Machine-learning estimates, not calculations

Task: estimate the ML-HSE06 result for the Zr_Hf-H_i pair in monoclinic HfO2 in P21/c.
Answer: binding energy of the complex formed via Zr_Hf(0) + H_i(-1) → Zr_Hf–H_i(-1) 0.11 eV